Formula & Symmetry & System & Method & Remark & Defect formation energy at mid-gap under the most favorable growth conditions [eV] \\
\hline
ZnO (zinc oxide) & P6$_3$mc & point defect Ag$_\text{Zn}$ & an ML model of the study of a defect (r2SCAN, against HSE06's band edges, with one trapped carrier's self-interaction removed) & further charges may be stable & 2.15 \\
Cs$_2$Y$_2$ZrS$_6$ (cesium yttrium zirconium sulfide) & C2/m & point defect Mg$_\text{Y}$ & an ML model of the study of a defect (r2SCAN, against HSE06's band edges) & further charges may be stable & 0.46 \\